Surrogate-model predictions for real and hypothetical materials

glassy Bi0.68Te0.32O1.66 by ML-r2SCAN with HSE06's shift (remark: a learned potential made the glass; this method failed a lab check) → predicted Tauc gap energy ET 3.3 eV
crystalline MoTaC2 on amorphous ZrO2 by ML-r2SCAN meta-GGA (remark: a learned potential made the glass) → work of adhesion Wad for rigid separation 1.7 J m⁻²
moly disilicide (MoSi2) in P6_422, Si_Mo–Mo_Si double antisite, charge: 0 by ML-r2SCAN meta-GGA → antisite pair formation energy (nearby sites) 5.1 eV
Ta5VW4 in P4/mmm by ML-r2SCAN meta-GGA → plasma frequency 5.2 eV
W6Pd3Zn2Ta6Zr3 in P4/mmm by ML-r2SCAN meta-GGA → modulus of rigidity 72 GPa
Pd(111) on MoO2(010) (tugarinovite structure) by ML-r2SCAN+rVV10 (remark: this method failed a lab check) → work of separation 1.2 J m⁻²
TaTiC in R3m, neutral vacancy on the C sublattice (V(C)), in the carbon-rich limit by ML-r2SCAN meta-GGA → formation energy 2.8 eV
Mg3H30C22Cl2O12 in Fmm2 by ML-r2SCAN meta-GGA → formation energy from the elements -0.6 eV per atom
KAl3Ga4Sn3O14 in Pna21, (010) surface by ML-r2SCAN meta-GGA → surface formation energy 0.9 J m⁻²
glassy TeHfSiOxNy (Te:Hf:Si = 62:25:13, O:N = 48:52) by ML-r2SCAN meta-GGA (remark: a learned potential made the glass) → static dielectric constant ε0 20
NiTa3C2 in Cmcm by ML-r2SCAN, quasi-harmonic to first order → αV/3 at 300 K (r2SCAN) 6 ppm/K
HgO/AlxGa1−xN (x = 0.125) heterojunction, pseudomorphic on GaN(0001) by ML-HSE06+SOC (remark: this method failed a lab check) → conduction band offset (Al0.125Ga0.875N relative to HgO) 1.3 eV
KEuPSe4 in P21/m by ML-r2SCAN+rVV10 (remark: without LO-TO splitting) → highest Γ-point phonon frequency 427 cm-1
VPtS2 in P6_3/mmc by ML-r2SCAN meta-GGA → predicted bandgap 0.0 eV
Pm-3m LaMg(110) on Pn-3m Ag2O(110) by ML-r2SCAN+rVV10 (remark: this method failed a lab check) → work of separation 5.0 J m⁻²
glassy SiYScOxNy (Si:Y:Sc = 78:12:10, O:N = 70:30) by ML-r2SCAN meta-GGA (remark: a learned potential made the glass) → predicted band gap (tail states included) 3.4 eV